Machine-learning estimates

ML-r²SCAN+rVV10 run on In0.86B0.14O0.09N0.94 glass (remark: a learned potential made the glass) finished: density = 6.6 g/cc
ML-r²SCAN run on non-crystalline Zr57Si24Al19 (remark: a learned potential made the glass) finished: density = 5.4 g/cc
ML-r²SCAN+rVV10 run on In2O3-SnO2-Nb2O5 glass (molar ratio 54:41.3:4.8) (remark: a learned potential made the glass) finished: density = 6.7 g/cc
ML-r²SCAN+rVV10 run on Al2O3-SiO2-Li2O glass (molar ratio 42.6:45:12.4) (remark: a learned potential made the glass) finished: density = 2.7 g/cc
ML-r²SCAN+rVV10 run on Al0.65Si0.23B0.12O1.24N0.25 glass (remark: a learned potential made the glass) finished: density = 2.9 g/cc
ML-r²SCAN+rVV10 run on TiO2-ZrO2 glass (molar ratio 75:25) (remark: a learned potential made the glass) finished: density = 4.4 g/cc
ML-r²SCAN+rVV10 run on Si0.67Ge0.33O1.38N0.41 glass (remark: a learned potential made the glass) finished: density = 3.0 g/cc
ML-r²SCAN+rVV10 run on Te45S42La9Se4 glass (remark: a learned potential made the glass) finished: density = 4.6 g/cc
ML-r²SCAN+rVV10 run on Se52Sn41Si7 glass (remark: a learned potential made the glass) finished: density = 5.0 g/cc
ML-r²SCAN+rVV10 run on ZnO-GeO2-Al2O3 glass (molar ratio 67.7:26.5:5.8) (remark: a learned potential made the glass) finished: density = 4.9 g/cc
ML-r²SCAN+rVV10 run on Si0.75Al0.25O1.56N0.21 glass (remark: a learned potential made the glass) finished: density = 2.5 g/cc
ML-r²SCAN+rVV10 run on amorphous In68As32 oxide (remark: a learned potential made the glass) finished: density = 6.1 g/cc
ML-r²SCAN run on non-crystalline W42Ga30Ni28 (remark: a learned potential made the glass) finished: density = 13.5 g/cc
ML-r²SCAN+rVV10 run on Te67Se29Ge4 glass (remark: a learned potential made the glass) finished: density = 5.3 g/cc
ML-r²SCAN+rVV10 run on SiO2-doped ZrO2 glass (24 mol% SiO2) (remark: a learned potential made the glass) finished: density = 4.7 g/cc
ML-r²SCAN+rVV10 run on GeO2-TiO2-Al2O3 glass (molar ratio 63.9:33:3.1) (remark: a learned potential made the glass) finished: density = 3.7 g/cc